Estimated by a model fitted to DFT

estimated HSE06 gives La on Zn's site next to Li on In's site in InGaZnO4 in P2/m (an ordered alloy) a binding energy (positive if they attract) (between neutral defects) of 2.99 eV.

estimated HSE06 predicts that a complex of a tin dopant on a hafnium site and a nickel interstitial defect in monoclinic HfO2 has a binding energy (positive if they attract) (between neutral defects) of 0.39 eV.

ML-predicted HSE06 predicts that a complex of a carbon dopant on a sulfur site and a lutetium dopant on a tungsten site in tungstenite (WS2) in P6_3/mmc, #194 has a binding energy (positive if they attract) (Fermi level at the valence band's top) of 0.58 eV.

surrogate HSE06 gives a complex of a molybdenum dopant on a carbon site and a sulfur dopant on a carbon site in 3C-SiC in F-43m, #216 a binding energy (positive if they attract) (Mo_C(0) + S_C(+2) + e⁻ → Mo_C–S_C(+1)) of 0.19 eV.